Predictions of a model fitted to DFT for real and hypothetical materials:

Calculations on PaBeCdBiO6 (R3, No. 146) with ML-r²SCAN yield a frequency of the strongest IR mode of 473 cm^-1.

With ML-r2SCAN+rVV10 and r2SCAN, we obtain for Tl3TaSeS3 (Cm) a frequency of the strongest IR mode of 374 cm^-1.

Calculations on MgScO4 (C2/m, No. 12) with ML-r²SCAN yield a frequency of the strongest IR mode of 348 cm^-1.

With ML-r²SCAN, we obtain for AlSbTe (Pnma) a frequency of the strongest IR mode of 275 cm^-1.

With ML-r2SCAN+rVV10 and r2SCAN, we obtain for Ga2Ag3Sn4Te6Au3Se6 (P1, No. 1) a frequency of the strongest IR mode of 188 cm^-1.

With ML-r²SCAN, we obtain for Sr7H12At2 (P-6) a frequency of the strongest IR mode of 660 cm^-1.

Calculations on Nd2MgO4 (C2/m, No. 12) with ML-r²SCAN yield a frequency of the strongest IR mode of 249 cm^-1.

Calculations on CaTe2O7 (P21, No. 4) with ML-r²SCAN yield a frequency of the strongest IR mode of 614 cm^-1.

Calculations on KSbTe2 (C2/c, No. 15) with ML-r2SCAN+rVV10 and r2SCAN yield a frequency of the strongest IR mode of 90 cm^-1.

Calculations on MgGe3O7 (Pnma, No. 62) with ML-r2SCAN+U and HSE06 yield a frequency of the strongest IR mode of 652 cm^-1.

With ML-r²SCAN, we obtain for sodium fluoroberyllate (Na2BeF4) (P21/c, No. 14) a frequency of the strongest IR mode of 873 cm^-1.

Calculations on CH4N3Cs (Pnma, No. 62) with ML-r2SCAN+rVV10 and r2SCAN yield a frequency of the strongest IR mode of 3247 cm^-1.